Estimates, from a fitted model

# ML-estimated hardness H [gigapascals]
Sm2Pt2O7, 12
LaAl₄AgP₂, 4.1
Ba₀.₉₈Sr₀.₀₂Ga₂GeS₆, 4.9
ZnAsO, 4.7
ZnSn₂O₃, 3.2
Hg₃S₁.₉₆O₀.₀₄Cl₂, 0.50
BaHf₃PdF₁₈, 3.5
Cs₂Se₂.₁O₀.₉, 1.1
LiRu, 2.4
orthorhombic Ru₀.₈₉Ag₀.₀₈Ir₀.₀₁₄₇Rh₀.₀₁₅₃P₂ (No. 58), 13
monoclinic Ce₃Ni₂Ge₄ (No. 12), 4.7
Ti₀.₀₈Nb₀.₉₂, 1.8
Y₀.₉₉Sc₀.₀₁F₁.₉, 5.4
DyCo₂B₂Si₂, 12
orthorhombic CaB₂Te₄ (No. 66), 2.4
orthorhombic Se₉Si₄ (No. 29), 1.1
LiGe₆Ir₆, 9
La2Sn4Se2S5, 1.3
cubic Pr₃GaC (No. 221), 3.7
thallium tribromide, 0.39
Ti₂Al₀.₉Sn₀.₁C, 5.2
Cu2ZnSn0.04Ge0.96S4, 4.0
Tm2MgSn2, 3.4
Yb₃P₃IrS₁₄, 2.6
Sc₂VIr₅Si₂, 10
Hf0.656Ti0.164Al1.08Ta0.1, 6.1
Hf₅In₃, 4.0
tetragonal SmFe₂SiGe (No. 139), 6.1
ZnIn4SP4, 4.4
Bi₁.₃₇Sb₀.₅₅Ru₀.₀₂Pt₀.₉₈, 4.8
SrCeCuTe₃, 1.7
Ti₀.₁Hf₀.₉Ge, 6.7